Estimates from a network trained on simulations for possibly hypothetical materials (not simulated directly):

[ML-r2SCAN] MgSe [P-6m2], (0001) surface: surface formation energy = 0.42 J/m²
[ML-r2SCAN+rVV10] AlO(NO3) [Cmcm, orthorhombic], (010) slab: surface formation energy = 0.29 J/m²
[ML-r2SCAN] Zr4FeAl [I422, tetragonal], (112) slab: surface formation energy = 1.84 J/m²
[ML-r2SCAN] CaLa5Ag4 [P4/mmm, tetragonal], (111) slab: surface formation energy = 0.79 J/m²
[ML-r2SCAN+U] LaSbO4 [I41/a, tetragonal], (100) slab: surface formation energy = 0.92 J/m²
[ML-r2SCAN] Hg2AuBrO4 [Pbam, orthorhombic], (210) slab: surface formation energy = 0.31 J/m²
[ML-r2SCAN] Cu6InAl [I-4], (110) surface: surface formation energy = 1.33 J/m²
[ML-r2SCAN] Nb2SSe2 [P21/m, monoclinic], (100) slab: surface formation energy = 0.30 J/m²
[ML-r2SCAN] Mo5GaO3 [P63/mcm, hexagonal], (11-22) slab: surface formation energy = 1.50 J/m²
[ML-r2SCAN] SrGe4O9 [C2, monoclinic], (130) slab: surface formation energy = 1.17 J/m²
[ML-r2SCAN] La3MgSi8 [R32, rhombohedral], (10-10) slab: surface formation energy = 0.82 J/m²
[ML-r2SCAN] Ag2HgSiTeS3 [Cm, monoclinic], (001) slab: surface formation energy = 0.27 J/m²